Within ML-RPBE, C₇Fe₈Zr (0001) (space group No. 166) is found to have a ΔE_H (RPBE) of -0.46 eV.
The (331) surface of Be6Hg2PdSe9 (space group P-43m) was studied in ML-DFT-r2SCAN, where its meta-GGA (r2SCAN) adsorption energy for *N equals 0.97 eV.
Rh₁₄RuV₇Zn₈ (113̄) (space group No. 8) was studied in ML-RPBE, where its ΔE_N (RPBE) equals -0.96 eV.
Within ML-RPBE, Pb₃SnZr₅ (101̄0) (space group No. 193) is found to have a ΔE_CO* (RPBE) of -2.15 eV.